{"formula": "Cs₃Mg₂Cd₃GeSe₈", "sg": "C2/m", "xc": "ML-r2SCAN meta-GGA", "electronic permittivity": 4.9}
{"formula": "Sr₃GeSe₄", "sg": "Pmm2", "xc": "ML-r2SCAN and r2SCAN+rVV10", "electronic permittivity": 6.8}